Predictions of a model fitted to DFT for real and hypothetical materials.

At the ML-r2SCAN level, a (103) slab of BaGa₂Al₂ [I4/mmm] shows a γ_surf of 0.77 J/m².